Machine-learning estimates, not calculations

ML-predicted hybrid DFT (HSE06) run on α-Al2O3 in R-3c, interstitial Cu next to interstitial Na (remark: shallow levels aren't counted) finished: trap depth Ec − Et (2-/0) = 0.14 eV
ML-estimated hybrid DFT (HSE06) run on alpha-quartz SiO2 in P3221, Al on Si's site next to N on O's site (remark: shallow levels aren't counted) finished: trap depth Ec − Et (-/0) = 4.75 eV
ML-estimated hybrid DFT (HSE06) run on C in Fd-3m, Se–vacancy pair (remark: shallow levels aren't counted) finished: trap depth Ec − Et (-/0) = 1.93 eV
ML-estimated hybrid DFT (HSE06) run on AlN, Al-site Mo next to Al-site Sn (remark: shallow levels aren't counted) finished: trap depth Ec − Et (3+/4+) = 5.27 eV
ML-predicted hybrid DFT (HSE06) run on Si, Au substitutional next to a Pd substitutional (remark: shallow levels aren't counted) finished: trap depth Ec − Et (0/+) = 0.81 eV
ML-estimated hybrid DFT (HSE06) run on HfZrO4 in Pc, Zr-site Fe next to a Mn interstitial defect, an ordered alloy (remark: shallow levels aren't counted) finished: trap depth Ec − Et (+/2+) = 3.4 eV
ML-predicted hybrid DFT (HSE06) run on 3C-SiC in F-43m, Cl on C's site next to Lu on C's site (remark: shallow levels aren't counted) finished: trap depth Ec − Et (0/+) = 0.24 eV
estimated hybrid DFT (HSE06) run on monoclinic HfO2 in P21/c, Hf-site Na next to Hf-site Sn (remark: shallow levels aren't counted) finished: trap depth Ec − Et (5-/3-) = 0.58 eV
ML-hybrid DFT (HSE06) run on beta-Si3N4 in P63/m, Si monovacancy next to a vanadium interstitial defect (remark: shallow levels aren't counted) finished: trap depth Ec − Et (+/2+) = 5.73 eV
ML-hybrid DFT (HSE06) run on CaF2 in Fm-3m, Cu on Ca's site next to Re on Ca's site (remark: shallow levels aren't counted) finished: trap depth Ec − Et (+/2+) = 6.23 eV
ML-estimated hybrid DFT (HSE06) run on GaN, Ga interstitial next to a N interstitial (remark: shallow levels aren't counted) finished: trap depth Ec − Et (0/2+) = 0.76 eV
estimated hybrid DFT (HSE06) run on 2H-WSe2 in P63/mmc, Se-site N next to Se-site P (remark: shallow levels aren't counted) finished: trap depth Ec − Et (2-/-) = 0.84 eV